Machine-learning estimates, not calculations

## P4/mmm CoPt(001) with a P-31m Ta$_2$N(0001) overlayer
estimated r2SCAN+rVV10 results
interfacial work of separation: 6.46 J/m2

## P63/mmc Na3Sb(0001) on P-3m1 MgCl2(0001)
estimated r2SCAN+rVV10 results
interfacial work of separation: 0.23 J/m2

## P-31m InSiTe$_3$(0001) with an Im-3m Cr(100) overlayer
estimated r2SCAN+rVV10 results
remark: this method failed a lab check: work of separation
interfacial work of separation: 1.36 J/m2

## F-43m CdS(110) with a Pm-3m Ca$_3$SnO(110) overlayer
estimated r2SCAN+rVV10 results
interfacial work of separation: 1.26 J/m2

## I4/mmm Ca$_4$Sb$_2$O(001) with a Pm-3n Mo$_3$Si(100) overlayer
estimated r2SCAN+rVV10 results
remark: this method failed a lab check: work of separation
interfacial work of separation: 1.99 J/m2

## F-43m SiGe(110) with a Cmc2$_1$ Si$_2$N$_2$O(100) overlayer
estimated r2SCAN+rVV10 results
interfacial work of separation: 2.93 J/m2

## Pmc2$_1$ AlInN$_2$(110) [wurtzite (10-10)] with a Pnma PdSi(101) overlayer
estimated r2SCAN+rVV10 results
remark: this method failed a lab check: work of separation
interfacial work of separation: 2 J/m2

## Pm-3m Po(100) on C2221 Y3TaO7(010)
estimated r2SCAN+rVV10 results
remark: this method failed a lab check: work of separation
interfacial work of separation: 0.54 J/m2

## I4/mcm Hf$_2$Ge(211) with a Fm-3m VN(100) overlayer
estimated r2SCAN+rVV10 results
interfacial work of separation: 2.93 J/m2

## Fm-3m SrO(100) with an I4/mcm W$_2$B(101) overlayer
estimated r2SCAN+rVV10 results
remark: this method failed a lab check: work of separation
interfacial work of separation: 1.61 J/m2

## Pm-3m SrZrO$_3$(100) with an Ibam Ba$_2$ZnAs$_2$(010) overlayer
estimated r2SCAN+rVV10 results
interfacial work of separation: 0.79 J/m2

## Pm-3m BaNbO$_3$(100) with a Fm-3m Au(110) overlayer
estimated r2SCAN+rVV10 results
interfacial work of separation: 1.82 J/m2